Values estimated by a neural network for possibly hypothetical materials:

With an ML model of a learned potential, we obtain for amorphous Al17Ga20Se63 a density of 4.15 g/cm³.

With an ML model of a learned potential, we obtain for amorphous Si30Ge6Te64 a density of 4.31 g/cm³.

With an ML model of a learned potential, we obtain for non-crystalline Ga<sub>20.4</sub>Al<sub>19.2</sub>Ti<sub>1.2</sub>O<sub>53.9</sub>N<sub>5.3</sub> a density of 3.71 g/cm³.

With an ML model of a learned potential, we obtain for amorphous S53La36Mg11 oxide a density of 4.15 g/cm³.

With an ML model of a learned potential, we obtain for non-crystalline magnesium silicon aluminum oxide (Mg<sub>0.7</sub>Si<sub>0.2</sub>Al<sub>0.1</sub>O<sub>1.25</sub>) a density of 2.85 g/cm³.

Calculations on non-crystalline Se-Ge-Ga (44 at.% Ge and 8 at.% Ga, balance Se) with an ML model of a learned potential yield a density of 4.71 g/cm³.

Calculations on non-crystalline tantalum silicon oxide (Ta<sub>0.6</sub>Si<sub>0.4</sub>O<sub>2.3</sub>) with an ML model of a learned potential yield a density of 4.92 g/cm³.

With an ML model of a learned potential, we obtain for amorphous Se89Sr11 oxide a density of 3.78 g/cm³.

Calculations on non-crystalline (Ti<sub>0.69</sub>Si<sub>0.31</sub>)O<sub>2</sub> with an ML model of a learned potential yield a density of 3.46 g/cm³.

With an ML model of a learned potential, we obtain for non-crystalline Se-As-Ga (38 at.% As and 20 at.% Ga, balance Se) a density of 4.57 g/cm³.

With an ML model of a learned potential, we obtain for non-crystalline aluminum scandium silicon strontium oxide (Al<sub>0.71</sub>Sc<sub>0.14</sub>Si<sub>0.13</sub>Sr<sub>0.02</sub>O<sub>1.555</sub>) a density of 2.99 g/cm³.

Calculations on non-crystalline lanthanum aluminum magnesium oxide (La<sub>0.54</sub>Al<sub>0.34</sub>Mg<sub>0.12</sub>O<sub>1.44</sub>) with an ML model of a learned potential yield a density of 4.98 g/cm³.

Calculations on non-crystalline Se-Si-Ge (23 at.% Si and 18 at.% Ge, balance Se) with an ML model of a learned potential yield a density of 3.65 g/cm³.

Calculations on amorphous Al42Si30La28 oxide with an ML model of a learned potential yield a density of 3.83 g/cm³.

Calculations on non-crystalline Te-S-Si-As (14 at.% S, 11 at.% Si and 8 at.% As, balance Te) with an ML model of a learned potential yield a density of 4.84 g/cm³.

With an ML model of a learned potential, we obtain for non-crystalline Si<sub>22.8</sub>Sc<sub>10.7</sub>Ta<sub>3.3</sub>O<sub>50</sub>N<sub>13.3</sub> a density of 3.39 g/cm³.

With an ML model of a learned potential, we obtain for amorphous Y54Al46 oxide a density of 4.24 g/cm³.

With an ML model of a learned potential, we obtain for amorphous As10Si10Te80 a density of 5.29 g/cm³.

With an ML model of a learned potential, we obtain for non-crystalline Sb-Te-Si (32 at.% Te and 7 at.% Si, balance Sb) a density of 5.86 g/cm³.

Calculations on non-crystalline yttrium silicon magnesium oxide (Y<sub>0.51</sub>Si<sub>0.39</sub>Mg<sub>0.1</sub>O<sub>1.645</sub>) with an ML model of a learned potential yield a density of 4.03 g/cm³.

Calculations on amorphous Ge41Ga22Se37 with an ML model of a learned potential yield a density of 4.76 g/cm³.

Calculations on amorphous Si50Y50 oxynitride with 19% N with an ML model of a learned potential yield a density of 4.03 g/cm³.

Calculations on amorphous Se39Ga7Si5Te49 with an ML model of a learned potential yield a density of 4.96 g/cm³.

With an ML model of a learned potential, we obtain for non-crystalline Mg<sub>24.1</sub>Si<sub>18.9</sub>O<sub>47.3</sub>N<sub>9.7</sub> a density of 2.77 g/cm³.